Estimates for ideal, clean interfaces

ML-estimated r2SCAN+rVV10 run on I4/mcm W5Si3(110) on Fd-3m ZnAl2S4(100) (remark: this method failed a lab check: work of separation) finished: interfacial work of separation = 2.24 J/m2
ML-estimated r2SCAN+rVV10 run on rhombohedral NaYS2 (10-14)/tetragonal BaSrTi2O6 (110) [perovskite (100)] stack finished: interfacial work of separation = 1.77 J/m2